Machine-learning estimates, not calculations

Calculations on F-43m GaN(100) on Fm-3m LuN(100) with ML-predicted r²SCAN+rVV10 yield an ideal work of separation of 2.46 J m⁻².
With ML-predicted r²SCAN+rVV10, we obtain for CoSn$_2$(100) [I4/mcm] on CuBSe$_2$(101) [I$\bar{4}$2d] (remark: this method failed a lab check: work of separation) an ideal work of separation of 1.2 J m⁻².
Calculations on Bi$_2$Ir$_2$O$_7$(111) [Fd$\bar{3}$m] on Cr$_2$AlC(0001) [P6$_3$/mmc] with ML-predicted r²SCAN+rVV10 yield an ideal work of separation of 4.11 J m⁻².
Calculations on La(001) on Li2O(110) (antifluorite structure) with ML-predicted r²SCAN+rVV10 (remark: this method failed a lab check: a work of adhesion's change between two substrates) yield an ideal work of separation of 0.9 J m⁻².
With ML-predicted r²SCAN+rVV10, we obtain for Pd$_4$S(100) [P$\bar{4}$2$_1$c] on MgTiO$_3$(0001) [R$\bar{3}$] (remark: this method failed a lab check: work of separation) an ideal work of separation of 1.19 J m⁻².
Calculations on Mo$_2$C(101) [Pbcn] on Ge(111) [Fd$\bar{3}$m] with ML-predicted r²SCAN+rVV10 (remark: this method failed a lab check: work of separation) yield an ideal work of separation of 2.97 J m⁻².
With ML-predicted r²SCAN+rVV10, we obtain for TaSi$_2$(0001) [P6$_4$22] on In$_4$Sn$_3$O$_{12}$(001) [P$\bar{1}$] (remark: this method failed a lab check: work of separation) an ideal work of separation of 2.22 J m⁻².
Calculations on AlNbO$_4$(20$\bar{1}$) [C2/m] on BiO$_2$(100) [C2/c] with ML-predicted r²SCAN+rVV10 yield an ideal work of separation of 1.13 J m⁻².